Surrogate-model predictions for possibly hypothetical materials (not calculations)

When Y2Sc2FeCu3 in P4/mmm is calculated with ML-r²SCAN, the density is 5.68 g/cm³. We ran ML-r2SCAN+rVV10 on CGa₂O in P6₃mc and found that its density is 5.69 g/cm³.